formula, symmetry, functional, direct optical absorption onset E_onset at 1 μm⁻¹ [eV]
C7H10CuFN2O4, P-1, ML-r²SCAN+rVV10 shifted to the HSE06 gap, 4.15